We used a machine-learned model to estimate what the named method would give for every value below; these are not calculations or measurements. Some random noise has been added.

Density functional theory with surrogate HSE06 puts the binding energy (positive if they attract) (between neutral defects) for the Al(Hf)-Si(O) associate in monoclinic hafnium oxide at about 2.2 eV.
As for an added lithium atom on top of the layer immediately neighbouring scandium at a site normally held by Mo in single-layer MoSe₂, the neutral-pair binding energy (positive when the pair is more stable than its separate neutral parts) with surrogate HSE06 comes out at about 2.1 eV.
[surrogate HSE06] The binding energy (positive if they attract) (between neutral defects) for the nickel–nickel complex (Niᵢ–Niᵢ) in C-type Y₂O₃ is 1.2 eV.
For a pair made of Co at an interstitial site and Cu at an interstitial site (Co_{i}–Cu_{i}) in zincblende BAs, the binding energy of the complex for neutral defects (isolated defects minus complex) expected from surrogate HSE06 is about 0.8 eV.
Here the pair binding energy (neutral defects, energy released on pairing) for the Ta-Zn pair (Ta_i–Zn_i) in tetragonal tin monoxide is given by surrogate HSE06 as about 0.6 eV.
Checked the surrogate HSE06 E$_b$ (neutral pair from neutral constituents, energy released on pairing) for interstitial Pd next to interstitial W in zinc-blende GaSb (F-43m) and got 0.4 eV.
For reference, the surrogate HSE06 binding energy (positive if they attract) (between neutral defects) for a vacant O site complexed with interstitial Mo in rutile SnO<sub>2</sub> is 2.2 eV.
